1. cubic K2PdCl6(100) with a cubic SrO(100) overlayer: ML-r2SCAN+rVV10 with HSE06 band edges Ev(SrO) - Ev(K2PdCl6) 1.1 eV